# Approximate values from a learned model for known or invented materials (not simulated directly)

ML-r²SCAN+rVV10 gives trigonal BiSbAs2 [P3m1, no. 156] a modulus of elasticity in shear of 22 GPa. ML-r²SCAN predicts that the (110) surface of Ga7Al24SbN32 [Cm] has a γ_surf of 1.9 J/m2. ML-r²SCAN+rVV10 gives the Ni(001)/Re-terminated ReB2(0001) (rhenium diboride structure) interface (remark: this method failed a lab check) a work of separation W_sep of 5.3 J/m2. ML-r²SCAN+rVV10 with HSE06 band edges predicts that Pr on the Ba site (Pr_{Ba}) in orthorhombic Ba2TiS4 [Pnma, no. 62] (remark: further charges may be stable; 4f levels left out) has an E(0/+) - E_VBM of 2.5 eV. ML-r²SCAN predicts that orthorhombic ZrTi2Nb(101) [Pmma, no. 51] has a γ_surf of 1.9 J/m2. ML-HSE06 + SOC gives an AlxGa1−xSb (x = 0.125)/InxAl1−xAs (x = 0.75) heterostructure on GaSb(001) (remark: this method failed a lab check) a conduction band offset ΔEc (positive if lower in Al0.125Ga0.875Sb) of -0.7 eV. ML-r²SCAN predicts that hexagonal Ca5EuTc2N6 [P-6m2, no. 187] has an E_form of -1.0 eV/atom. ML-r²SCAN with HSE06 band edges gives NiAs2 on a ZnS(001) substrate (remark: this method failed a lab check) an n-type barrier height of 1.8 eV. ML-r²SCAN gives the Ta_Ti + Ti_Ta antisite pair in monoclinic Ta3Ti9Co6B4N12 [P2/m, no. 10] (charge: 0) a ΔE for site exchange of a nearby atom pair of -0.2 eV. ML-r²SCAN+rVV10 predicts that amorphous In0.76Ge0.09Sb0.03Se0.12 (remark: a learned potential made the glass) has a ρ of 6.3 g cm⁻³. ML-r²SCAN gives orthorhombic Ga3Sn [Cmcm, no. 63] a modulus of elasticity in shear of 13 GPa. ML-r²SCAN+rVV10 with HSE06 band edges predicts that the Pt(001)/MgO(001) (rock salt structure) interface has an n-type barrier height of 4.2 eV. ML-r²SCAN gives the (112) surface of MgCdTe2 [P-4m2] a VBM depth below vacuum of 5.8 eV. ML-r²SCAN gives tetragonal BeAs2(112) [I41/amd, no. 141] a γ_surf of 0.7 J/m2. ML-r²SCAN predicts that monoclinic YWN3 [P21/m, no. 11] (300 K) has a phonon thermal conductivity of the isotopically pure crystal of 11 W/m·K. ML-r²SCAN with hybrid band edges predicts that the amorphous Sm0.9Si0.1O1.55–SiGe3 interface (remark: a learned potential made the glass; this method failed a lab check; 4f levels left out) has a conduction-edge offset (barrier for electrons) of 2.4 eV. ML-GGA-PBEsol gives orthorhombic VMn2NiP2 [Pmc21, no. 26] an E_form of -0.7 eV/atom. ML-r²SCAN gives monoclinic Mg6Cd4Se5S5 [Cc, no. 9] a modulus of elasticity in shear of 18 GPa. an ML model of the study of a defect (r²SCAN+rVV10, against HSE06's band edges) predicts that Ni on the Sn site (Ni_{Sn}) in monoclinic RhSnBr5 [P21, no. 4] (remark: further charges may be stable) has a defect formation enthalpy at mid-gap EF under the growth conditions most favourable to the defect of 1.2 eV. ML-r²SCAN+rVV10 predicts that amorphous N65Si18Mg17 oxide (remark: a learned potential made the glass) has a ΔE_form of -1.7 eV/atom. ML-r²SCAN+rVV10 predicts that the Pd(111) (Fm-3m)/HfO2(111) (Fm-3m) interface (remark: this method failed a lab check) has a work of separation W_sep of 1.3 J/m2. ML-r²SCAN predicts that tetragonal Ca2SSi2O7(100) [P-421m, no. 113] has a γ_surf of 0.8 J/m2. ML-r²SCAN+U predicts that the (110) surface of HgNiO2 [C2/m] (from the bulk band edges) has a VBM depth below vacuum of 5.5 eV. ML-r²SCAN gives Mg4Cr4SiPoSe11 [R3] (at 300 K) a phonon thermal conductivity of the isotopically pure crystal of 2.7 W/m·K.